Rough figures, taken from calculations and perturbed at random

[approximate HSE] monoclinic ZrO2 in P21/c, Hf on Zr's site next to interstitial F (remark: Hf_Zr–F_i can rearrange into a lower defect): acceptor ionization energy (0/-) = 0.67 eV
[approximate HSE] β-silicon nitride in P63/m, No. 176, nearest-neighbor Ge_Si–C_Si pair: complex binding energy (energy released on pairing) for Fermi energy at the valence band edge = -0.18 eV
[approximate HSE] monoclinic hafnium dioxide, nearest-neighbor V_O–Sr_Hf pair (remark: the host may rearrange around Sr_Hf(0)): complex binding energy (energy released on pairing) for neutral pair from neutral constituents = 6.98 eV
[approximate HSE] zinc-blende indium(III) phosphide, nearest-neighbor Se_P–O_P pair (remark: the host may rearrange around O_P–Se_P(0)): charge-state transition level (2+/0) referenced to the VBM = 0.61 eV
[approximate HSE] monoclinic HZO in Pc, No. 7, nearest-neighbor Ga_Hf–C_O pair, alloy with ordered site occupancy: charge-state transition level (3+/+) referenced to the VBM = 3.42 eV
[approximate HSE] monoclinic gallia, nearest-neighbor Zn_Ga–Be_Ga pair: complex binding energy (energy released on pairing) for Be_Ga[0] + Zn_Ga[0] → (Be_Ga–Zn_Ga)[0] = 0.83 eV
[approximate HSE] 4H-silicon carbide, nearest-neighbor O_i–Ge_Si pair (remark: at or just beyond a band edge in HSE06): charge-state transition level (2+/+) under the CBM = 3.21 eV
[approximate HSE] silicon-I, nearest-neighbor Zn_Si–B_Si pair (remark: at or just beyond a band edge in HSE06): charge-state transition level (+/0) referenced to the VBM = -0.1 eV
[approximate HSE] wurtzite gallium(III) nitride, nearest-neighbor Ca_Ga–B_Ga pair: charge-state transition level (+/0) referenced to the VBM = -0.29 eV
[approximate r²SCAN] rhombohedral lithium tantalate, interstitial Ni (Ni_i) diffusion, neutral charge state: E_m in the (0 0 1) plane = 0.68 eV
[approximate r²SCAN] rhombohedral lanthanum aluminum oxide, interstitial Pt (Pt_i) diffusion, 2+ charge state: three-dimensional migration energy = 3.76 eV
[approximate r²SCAN] orthorhombic nickel monosilicide, migration of the Co_Ni–V_Ni pair: migration barrier height along [0 1 0] = 3.06 eV
[approximate HSE] α-quartz silicon dioxide, nearest-neighbor Li_i–V_Si pair (remark: the atom fills the vacancy; v_Si–Li_i(-3) may not be converged): charge-state transition level (2-/3-) referenced to the VBM = 4.65 eV
[approximate HSE] cubic carbon in Fd-3m, No. 227, nearest-neighbor P_C–Al_C pair: complex binding energy (energy released on pairing) for Al_C[-] + P_C[+] → (Al_C–P_C)[0] = -0.5 eV
[approximate HSE] rutile germanium oxide, interstitial Hf (Hf_i) diffusion, 4+ charge state (remark: In r2SCAN a form with the displaced host atom further from the guest, or the host further rearranged, lies up to 0.7 eV below the lowest compact form): migration barrier height along [0 0 1] = 2.27 eV
[approximate HSE] molybdenite (molybdenum(IV) sulfide) in P63/mmc, No. 194, nearest-neighbor V_S–Ta_Mo pair: complex binding energy (energy released on pairing) for Ta_Mo[-] + V_S[0] → (Ta_Mo–V_S)[-] = 0.02 eV